Learned estimates of DFT results (not first-principles results).

## Ba6Ti2Si2Pd2Au5 (Amm2)
ML-DFT-r2SCAN results
hydrostatic bulk modulus: 44 GPa

## Ca12H26Cl2Ge2O2 (P-1)
ML-r²SCAN+rVV10 results
hydrostatic bulk modulus: 43 GPa

## W(O2)(SeO3) (P2_12_12_1, orthorhombic)
ML-DFT-r2SCAN results
hydrostatic bulk modulus: 31 GPa

## TbIrSi2 (Immm, orthorhombic)
ML-DFT-r2SCAN results
hydrostatic bulk modulus: 146 GPa

## Ti6MnAl2 (P-62m, hexagonal)
ML-DFT-r2SCAN results
hydrostatic bulk modulus: 104 GPa

## La4GeSeS2 (P2/m, monoclinic)
ML-r²SCAN+rVV10 results
hydrostatic bulk modulus: 74 GPa

## BaAl2O4 (barium aluminum oxide) (C2/c, monoclinic)
ML-DFT-r2SCAN results
hydrostatic bulk modulus: 78 GPa

## GeIr2Sb6 (P-31m, trigonal)
ML-r²SCAN+rVV10 results
hydrostatic bulk modulus: 102 GPa